Estimated by a model fitted to DFT

According to ML-estimated r2SCAN+rVV10, YGe(010) (Cmcm)/Sm2O2Te(103) (I4/mmm) (remark: this method failed a lab check: work of separation) has a work of separation (WoS) of 1.33 J/m2.
According to ML-estimated r2SCAN+rVV10, Ti3O(0001) (P-31c)/MgB2(10-10) (P6/mmm) has a work of separation (WoS) of 5.97 J/m2.